Estimated by a model fitted to DFT

monoclinic HfO₂, pair made of W at the Hf position and Na in an interstitial position
functional: estimated HSE
pair binding energy ((W_Hf-Naᵢ)⁺ from W_Hf⁰ + Naᵢ⁺, positive if bound): 0.15 eV